Li3Na5Br8 (R-3m) was studied in ML-GW (G0W0 from HSE06), where its estimated Eg equals 7.56 eV.